At the ML-DFT (r2SCAN) level, Mg3Pd3Pt [#12] shows a product of electrical resistivity ρ and carrier mean free path λ of 14.7 ×10⁻¹⁶ Ω m².

According to ML-DFT (r2SCAN), Ir2TiPd4Sb3 [#115] has a Curie–Weiss temperature of 67 K.

According to ML-DFT (r2SCAN), V2Pt5Ru [#55] has a ΔE_f with SOC of -0.45 eV atom⁻¹.

At the ML-DFT (r2SCAN) level, NbGeSb4 [#166] shows a magnetic moment per atom of 0.000 Bohr magnetons per atom.

According to ML-DFT (r2SCAN), V5Cr2Fe5Cu4Ru4 [#35] has an ε_2 at 0.5 eV excluding the intraband (Drude) term of 83.

According to ML-DFT (r2SCAN), YPtAl [#189] has a ρ of 8.75 g/cc.

At the ML-r²SCAN shifted to the HSE06 gap level, sodium metaperiodate [#88] shows a birefringence at 589 nm of 0.028.

According to ML-r²SCAN+rVV10 shifted to the HSE06 gap, Rb3Bi10Sb5Te24 [#2] has a threshold energy for direct absorption of 10 per micrometer of 1.60 eV.